compound	space group	case	functional	remark	(+/0) donor level above the valence band [eV]
BaN8Si6	Imm2, #44	vacancy on the nitrogen sublattice (V_N)	ML-HSE06	further charges may be stable	3.4
Sc2Se4Zn	Fd-3m, #227	hydrogen interstitial (H_i)	ML-DD-RSH-CAM	further charges may be stable	1.4
scandium vanadate (ScVO4)	Cmcm, #63	carbon dopant on a scandium site (C_Sc)	ML-HSE06	further charges may be stable	3.4
O5S2Tb2Ti2	I4/mmm, #139	vacancy on the oxygen sublattice (V_O)	ML-HSE06	further charges may be stable; 4f levels left out	1.8